Estimates from a network trained on simulations for possibly hypothetical materials

At the ML-r²SCAN level, Eu₃H₂ in #71 shows a ΔH_f of -0.4 eV per atom.
According to ML-r²SCAN, Ge₂₉.₁Y₅.₁O₆₅.₈ glass (remark: a learned potential made the glass) has a formation energy per atom of -2.3 eV per atom.
According to ML-GGA-PBEsol, La₉YMn₄Ni₃Pt in #35 has a bulk modulus B_0 of 50 GPa.
According to ML-r²SCAN, Cr₂Ir₂N in #166 has a G-modulus of 181 GPa.